Machine-learning estimates, not calculations

rhombohedral perovskite LaAlO3, Fe_Al substitution next to Na substituting for Al; ML-predicted HSE06 (remark: shallow levels aren't counted); ε(0/-1) − E_V: 0.99 eV
Cu2O [Pn-3m], K atom at an interstitial site in the +1 charge state, cuprite; ML-estimated r2SCAN; migration energy: 0.23 eV
bixbyite In2O3 [Ia-3], Br_O substitution next to Cl in place of one O atom; ML-predicted HSE06; binding energy (positive if they attract) (Fermi level at mid-gap): -0.21 eV
beta-Ga2O3 [C2/m], interstitial Cu with an interstitial K atom as its nearest neighbour; ML-estimated HSE06 (remark: shallow levels aren't counted); +2/0 thermodynamic level (from VBM): 3.69 eV
hafnon, HfSiO4, B on Hf's site next to C on O's site; surrogate HSE06; association energy for B_Hf(-1) + C_O(-1) → B_Hf–C_O(-2): 0.86 eV
wurtzite GaN [P63mc], V_Ga-K_i pair; surrogate HSE06; binding energy (Fermi level at the conduction band's bottom): 3.15 eV
In0.5Ga0.5As, with In and Ga in alternate (001) planes (the real alloy is mostly random), Fe at a site normally held by Ga directly beside substitutional Be on the In site; ML-estimated HSE06; binding energy (positive if they attract) (Be_In(-1) + Fe_Ga(0) + h⁺ → Be_In–Fe_Ga(0)): 0.19 eV
ZrSiO4 [I41/amd], diffusing N interstitials, q = +1, zircon-type; ML-r2SCAN; activation energy for migration: 2 eV
zinc-blende ZnSe, nearest-neighbor pair of a Zr_Zn substitution and aluminum on the zinc site; ML-HSE06 (remark: shallow levels aren't counted); transition level above valence band (+2/+1): 1.53 eV
Al2O3 [C2/m], interstitial Fe atom in the 0 charge state, θ-phase; ML-r2SCAN; migration energy: 0.15 eV
bulk hexagonal BN, substitutional Ca on the B site adjacent to the Si_N substitutional defect; ML-HSE06; binding energy (positive if they attract) (Ca_B(0) + Si_N(+1) → Ca_B–Si_N(+1)): 3.14 eV
ZrO2, +1 state of Pd on interstitial sites, monoclinic; ML-predicted r2SCAN; activation energy for migration: 2.74 eV
LiTaO3 [R3c], Al migration by the interstitial mechanism, rhombohedral, charge +1; ML-r2SCAN; hopping barrier for long-range diffusion: 1.46 eV
zinc-blende ZnS, single K interstitial immediately neighbouring the Ni_i defect; surrogate HSE06; equilibrium binding energy at the conduction band's bottom: 0.37 eV
wurtzite ZnO [P63mc], substitutional As on the Zn site paired with O at an interstitial site at nearest-neighbour distance; ML-predicted HSE06 (remark: shallow levels aren't counted); (+2/+1) level measured from the valence band maximum: 1.2 eV
rutile SnO2, Cl_O-Cu_i complex; ML-HSE06 (remark: shallow levels aren't counted); +3/+2 ionization level above the VBM: 1.1 eV